# Values estimated by a neural network for possibly hypothetical materials (not first-principles results)

[ML-r2SCAN+rVV10] Na3AuTe2 [R-3c]: formation energy from the elements = -0.85 eV per atom